| Compound | Symmetry | Method | Remark | Result |
|---|---|---|---|---|
| Pt12CoGa6NbPr8 | I4/mmm | ML-r2SCAN meta-GGA | probably metallic, and in good metals electrons carry most of the heat | κ_ph,min 0.55 W m-1 K-1 |
| GaZnAsTe | Pna21 | ML-HSE06 hybrid DFT | - | atomic volume 26 Å3/atom |
| Tl2CoF9 | C2/m | ML-r²SCAN+U shifted to the HSE06 gap | - | Abbe number 25 |
| Rh3Pt6Cu2Ga2Y | R3m | ML-r2SCAN meta-GGA | - | electronic density of states at the Fermi level N(E_F) 0.6 per eV per atom |